Learned estimates of DFT results for real and hypothetical materials (not calculations)

Mn3SiO4F2 (Pnma)
functional: ML-r2SCAN+U+rVV10
compression modulus: 117 GPa

Pd3Rh7Ge4 (C2/m)
functional: ML-r2SCAN
compression modulus: 208 GPa

ThAu2Al2 (I4/mmm)
functional: ML-r2SCAN
compression modulus: 126 GPa

RbWO3 (Pm-3m)
functional: ML-r2SCAN+rVV10
compression modulus: 227 GPa

Pt15O14N7 (P-3)
functional: ML-r2SCAN
compression modulus: 231 GPa

C13H20ClN3O2 (P-1)
functional: ML-r2SCAN+rVV10
compression modulus: 13.5 GPa

ordered Mg0.5Hg0.5S (Pmc2_1)
functional: ML-r2SCAN
compression modulus: 58 GPa

Pt8Ac2P (P4/mmm)
functional: ML-r2SCAN
compression modulus: 163 GPa

ZnGa2SiO6 (Imma)
functional: ML-r2SCAN
compression modulus: 193 GPa

Ca2Pd2In3 (C2/m)
functional: ML-r2SCAN
compression modulus: 65 GPa

La3Y10Ho3Zn20 (P4/mmm)
functional: ML-r2SCAN
compression modulus: 65 GPa

MgZr3N4 (Pm-3m)
functional: ML-r2SCAN
compression modulus: 244 GPa